Predictions of a model fitted to DFT (not simulated directly)

With ML-DFT (r2SCAN), we obtain for Y2CoC (space group P6mm) an estimated E_gap of 0.00 eV.
Calculations on a film of PbZrO3 (100) on Sb2Se3 (100) with ML-r2SCAN+rVV10 (remark: this method failed a lab check) yield an ideal work of separation (W_sep) of 0.41 J m⁻².
Calculations on glassy As43S22Sb21Te14 with an ML model of a learned potential yield a mass per unit volume of 4.73 g cm⁻³.
With ML-DFT (r2SCAN), we obtain for CoTi on amorphous SiO2 (remark: a learned potential made the glass) an unrelaxed work of separation of 2.29 J m⁻².
Calculations on BSF (space group P3m1) with ML-hybrid DFT (HSE06) yield an estimated E_gap of 4.80 eV.
With ML-DFT (r2SCAN), we obtain for Pr2InGa2BiTe3 (space group C2/c) an E_f of -0.93 eV atom⁻¹.
Calculations on LaInGa3 (space group Cmcm) with ML-DFT (r2SCAN) yield a Drude plasma frequency of 4.42 eV.
With an ML model of the study of adsorption in HSE06+D4 (starting from r2SCAN's structures), we obtain for a (10-12)-oriented surface of NbAlO4 (space group P3121) a ΔE_O* (HSE06+D4) of 2.50 eV.
Calculations on the Al0.0625Ga0.9375As0.4375Sb0.5625–InP0.25As0.75 heterointerface, pseudomorphic on In0.25Ga0.75As(001) with ML-HSE06 + SOC (remark: this method failed a lab check) yield a valence band lineup (first layer measured from the second layer) of 0.43 eV.
With ML-DFT (r2SCAN), we obtain for CoRhPd (space group Cmcm) a G of 83 GPa.
With ML-r2SCAN with HSE06 band edges, we obtain for a vacant praseodymium site (Va(Pr)) in Pr4O4(PO4)Cl (space group Pmn21) (in the growth that favours it most) (remark: further charges may be stable) an energy of defect formation with the Fermi level at the gap centre of 0.86 eV.
With ML-r2SCAN+U, we obtain for RaSr7Mo8F48 (space group P21) an estimated E_gap of 1.86 eV.
Calculations on the PtS2 monolayer/NbN (100) interface with ML-r2SCAN+rVV10 yield an unrelaxed work of separation W_sep of 1.98 J m⁻².
With ML-r2SCAN+U, we obtain for Ni5Ir6Pd2O19 (space group C2/m) an E_f of -0.93 eV atom⁻¹.
Calculations on Rb2RuCl4F2 (space group C2/m) with ML-r2SCANh yield an ε∞ of 2.84.
Calculations on CsSrYCl6 (space group P-6m2) (at 300 K) with ML-r2SCAN+rVV10 yield a κL (isotopically pure) of 0.60 W m⁻¹ K⁻¹.
Calculations on Ca2PdSb4 (space group P-4m2) with ML-DFT (r2SCAN) yield a bulk modulus B of 51.7 GPa.
Calculations on Ca7Ge3N2 (space group C2/m) with ML-DFT (r2SCAN) yield an E_f of -0.83 eV atom⁻¹.
Calculations on Y2WO6 (space group P321) with ML-DFT (r2SCAN) (remark: without LO-TO splitting) yield a top zone-centre optical mode of 846 cm⁻¹.
With ML-DFT (r2SCAN), we obtain for TmVO4 (space group C2/m) (at 300 K) a κL (isotopically pure) of 4.0 W m⁻¹ K⁻¹.
Calculations on monolayer SnS on Tl(10-10) with ML-r2SCAN+rVV10 with HSE06 band edges (remark: this method failed a lab check) yield an n-SBH of 0.66 eV.
Calculations on a (01-15)-oriented surface of SrPa2B2O8 (space group R-3m) with ML-r2SCAN+rVV10 yield an E_vac − E_VBM of 2.91 eV.
With ML-r2SCAN with HSE06 band edges, we obtain for the RhO2/AlGaN2 (10-10) contact (remark: this method failed a lab check) an n-SBH of 2.56 eV.
With ML-r2SCAN with hybrid band edges, we obtain for amorphous Mg0.7Ga0.3O0.99P0.11 on Ge (remark: a learned potential made the glass; this method failed a lab check) a conduction-band offset ΔEc (insulator minus the semiconductor) of 1.75 eV.
Calculations on CaNpVO6 (space group P21/c) with ML-r2SCAN+U, with HSE06's ε∞ yield a low-frequency dielectric constant of 12.5.
With ML-DFT (r2SCAN), we obtain for Mg2In2O5 (space group Ima2) a hole mass of 1.35 m0.
Calculations on Tb2GaAlS6 (space group P21/c) with ML-hybrid DFT (HSE06) (remark: without LO-TO splitting) yield a top zone-centre optical mode of 400 cm⁻¹.
Calculations on K2Ni(CO)4 (space group P63cm) with ML-DFT (r2SCAN) yield a G of 7.9 GPa.
With ML-HSE06 on a learned potential's paths, we obtain for Mo migration by the vacancy mechanism in Mn3MoN4 (space group I-42m) (charge: 2, path: the easiest) a migration energy ΔEm of 2.35 eV.
Calculations on the RuSb/Si (111) contact, with interfacial Zn with ML-r2SCAN with HSE06 band edges (remark: this method failed a lab check) yield an n-SBH of 0.53 eV.
Calculations on glassy Si0.6Sr0.3Al0.1OxNy (N/(N+O) = 0.13) with an ML model of a learned potential yield a mass per unit volume of 3.17 g cm⁻³.
Calculations on Co on Mg's site in MgGeP2 (space group I-42d) with ML-r2SCAN with HSE06 band edges (remark: further charges may be stable) yield a (0/+1) donor level above the valence band of 0.11 eV.